Properties predicted by machine learning.

CsInPtBr6 (space group P312) | ML-DFT-HSE06 | estimated energy band gap 3.1 eV
(111)-oriented triclinic Ag3As4OI6F7 surface (space group P1) | ML-DFT-r2SCAN | surface energy γ 0.1 J m⁻²
monoclinic Be2Ge2AsP3 (space group C2) | ML-r2SCAN+rVV10 | ΔHf -0.3 eV atom⁻¹
cubic YAg2Al (space group Fm-3m), silver–aluminum anti-site defect pair, charge: 0 | ML-DFT-r2SCAN | formation energy of a pair of neighbouring anti-site defects 0.6 eV
monoclinic Mg2Sn3Se8 (space group P2/c), at 300 K | ML-r2SCAN+rVV10 | lattice thermal conductivity without isotope scattering 2.6 W m⁻¹ K⁻¹
(102)-oriented tetragonal BaCuZnSn2 surface (space group I-4m2) | ML-RPBE | ΔE_H (RPBE) 0.1 eV
CaMgSeS (space group P21/c), neutral Se vacancy, Se-rich | ML-DFT-r2SCAN | formation enthalpy 4.8 eV
orthorhombic MgAg2Au2Ga (space group Pmc2_1) | ML-DFT-r2SCAN | bulk modulus B 102 GPa
ZrSiS(001)/Sr2SnS4(010) | ML-r2SCAN+rVV10 with HSE06 band edges (remark: this method failed a lab check) | n-type Schottky barrier 2.7 eV
tetragonal LiCa2C3S (space group P4/mbm), carbon vacancy (V_C) | ML-DD-RSH-CAM (remark: further charges may be stable) | (0/+1) defect level above the top of the valence band 1.7 eV
HfN (space group Fm-3m) | ML-DFT-r2SCAN (remark: without LO-TO splitting) | ω_max(Γ) 466 cm⁻¹
triclinic Cs4Rb6Ti2Zn3Te12 (space group P-1) | ML-DFT-HSE06 | high-frequency dielectric constant ε∞ 4.5